crystal & space group & case & functional & result \\
\hline
C14H6GaClN2O4 & P-1 & - & ML-hybrid DFT (HSE06) & predicted minimum direct band gap with spin-orbit coupling 3.09 eV \\
K2Y3V6RhO22 & R-3 & at 300 K & ML-DFT (r2SCAN) & 100 × κC/(κP + κC) 36.8 \\
PtVSbS6(10-1) & P-1 & from the bulk band edges & ML-r2SCAN+rVV10 & conduction band minimum below the vacuum level 5.45 eV \\
Li3Al21VNi5 & C2/m & - & ML-DFT (r2SCAN) & μ0M 0.012 T \\
VSiO(PO4)2 & P4/ncc & at 300 K & ML-r2SCAN+U & isochoric heat capacity per unit volume 2.11 MJ/(m³ K) \\
NaRu2Sb2 & P4/nmm & - & ML-DFT (r2SCAN) & imaginary part of the dielectric constant due to interband transitions at 0.75 eV 26.2 \\
La6CoHfSn2 & I4/mmm & - & ML-DFT (r2SCAN) & imaginary part of the dielectric constant due to interband transitions at 3 eV 14.6 \\
C10H8V2P4F4 & C2/m & - & ML-DFT (r2SCAN) & r2SCAN Eg w/o SOC 1.62 eV \\
SnF & P4/nmm & - & ML-r2SCAN+rVV10 & width of the energy range where the principal components of Re ε differ in sign 1.112 eV \\
TlVP2S7 & C2 & at 300 K & ML-DFT (r2SCAN) & thermal-conductivity-weighted median phonon group velocity 1.55 km s⁻¹ \\
ZrAg4Bi3PS9 & Cm & - & ML-DFT (r2SCAN) & elastic constant C44 15.9 GPa \\
Ca3Zr7Sb4 & C2/m & - & ML-DFT (r2SCAN) & imaginary part of the dielectric constant due to interband transitions at 2 eV 15.0 \\
MgScFeAgPt3 & P-3m1 & - & ML-DFT (r2SCAN) & imaginary part of the dielectric constant due to interband transitions at 0.75 eV 50.6 \\
KZnGa3P4 & P3m1 & at 300 K & ML-DFT (r2SCAN) & upper cut-off frequency enclosing 50% of the integrated spectral thermal conductivity κ(ω) 81.0 cm-1 \\
Mn2GaPo & I4/mmm & - & ML-DFT (r2SCAN) & elastic constant C33 45 GPa \\
Co2AuS4 & Fd-3m & - & ML-DFT (r2SCAN) & electronic density of states N(EF) with SO coupling 0.473 per eV per atom \\
Am2Sc2TiVO2 & P4/nmm & - & ML-DFT (r2SCAN) & magnitude of the spin polarization at the Fermi level 2.5 % \\
BaLaMgZr3Pt3 & Pmm2 & - & ML-DFT (r2SCAN) & electronic density of states N(EF) with SO coupling 0.77 per eV per atom \\
Y2SeF4 & R-3m & - & ML-DFT (r2SCAN) & lattice contribution to the static dielectric constant 10.7 \\
Ir2ZnSb & Fm-3m & - & ML-DFT (r2SCAN) & elastic constant C44 52.3 GPa \\
SeSrAg2Ga2 & P-3m1 & - & ML-DFT (r2SCAN) & cell volume per atom 22.6 Å³ per atom \\
Rb3Y2PuSe6 & C2/m & - & ML-r2SCAN+rVV10 & predicted lowest direct bandgap 0.99 eV \\
Zr2Sc6Mn15Co15Si12B6 & Imm2 & - & ML-DFT (r2SCAN) & charge-current spin polarization Pj 30 % \\